Machine-learning estimates, not calculations

{"compound": "Cmce KO(110) on C2/c Nb2O5(001)", "method": "ML-predicted r2SCAN+rVV10", "work of separation [J/m²]": 1.37}